crystal, method, remark, formation energy E_f [eV atom⁻¹]
a-(In2O3)0.432(ZnO)0.305(La2O3)0.136(Al2O3)0.127, ML-r2SCAN+rVV10, a learned potential made the glass, -2.29
amorphous Ga94Zn6 oxide, ML-r2SCAN+rVV10, a learned potential made the glass, -1.98
Al74Mo9Ge5B12 metallic glass, ML-r2SCAN, a learned potential made the glass, 0.07
amorphous Zr57La43 oxynitride with 24% N, ML-r2SCAN+rVV10, a learned potential made the glass, -3.18
amorphous Sb58Si38Fe4 oxide, ML-r2SCAN+rVV10, a learned potential made the glass, -2.02
Fe73Hf16Si11 metallic glass, ML-r2SCAN, a learned potential made the glass, -0.06
a-Ba62N38 (mass density 2.624 g cm⁻³), ML-r2SCAN+rVV10, a learned potential made the glass, -0.55
Ni78B3P19 metallic glass, ML-r2SCAN, a learned potential made the glass, -0.25
amorphous In45W35Zr20 oxide, ML-r2SCAN+rVV10, a learned potential made the glass, -2.36
a-Zr0.81Ba0.19O0.849N0.641, ML-r2SCAN+rVV10, a learned potential made the glass, -2.70
amorphous Co38Fe47P15, ML-r2SCAN, a learned potential made the glass, -0.07
amorphous Cu79Al13Zr8, ML-r2SCAN, a learned potential made the glass, -0.07
a-(SrO)0.58(HfO2)0.27(SiO2)0.15, ML-r2SCAN+rVV10, a learned potential made the glass, -3.38
amorphous Hf37Pt36W27 oxide, ML-r2SCAN+rVV10, a learned potential made the glass, -2.48
amorphous Sb34Ge7Te41S18, ML-r2SCAN+rVV10, a learned potential made the glass, -0.06
a-Sc32Te20Se48, ML-r2SCAN+rVV10, a learned potential made the glass, -1.14
a-(B2O3)0.85(Ta2O5)0.15, ML-r2SCAN+rVV10, a learned potential made the glass, -2.61
amorphous Co55Ta45 oxide, ML-r2SCAN+rVV10, a learned potential made the glass, -2.50
a-Ge32Sb50Te18, ML-r2SCAN+rVV10, a learned potential made the glass, 0.13
amorphous Pt58B17Ta19Co6, ML-r2SCAN, a learned potential made the glass, -0.41
amorphous Zr55Hf41Ta4 oxide, ML-r2SCAN+rVV10, a learned potential made the glass, -3.66
a-(MgO)0.89(ZrO2)0.11, ML-r2SCAN+rVV10, a learned potential made the glass, -2.96
amorphous Hf60Ni32La8 oxide, ML-r2SCAN+rVV10, a learned potential made the glass, -3.30
a-(GeO2)0.52(SiO2)0.48, ML-r2SCAN+rVV10, a learned potential made the glass, -2.31
Co51Nb17Al7Si25 metallic glass, ML-r2SCAN, a learned potential made the glass, -0.25
a-Nb41P9N10H40 (mass density 1.886 g cm⁻³), ML-r2SCAN+rVV10, a learned potential made the glass, -0.39
amorphous Si69B14Zr9Nb8, ML-r2SCAN, a learned potential made the glass, 0.09
"a-In50Si50 (at.%, mass density 1.704 g cm⁻³)", ML-r2SCAN+rVV10, a learned potential made the glass, 0.22
a-Ge16Si38Te46, ML-r2SCAN+rVV10, a learned potential made the glass, 0.08
Cu64Co16Hf13W7 metallic glass, ML-r2SCAN, a learned potential made the glass, 0.08
a-In17Sb16Se67, ML-r2SCAN+rVV10, a learned potential made the glass, -0.30
amorphous Zn69B17Ta14 oxide, ML-r2SCAN+rVV10, a learned potential made the glass, -2.06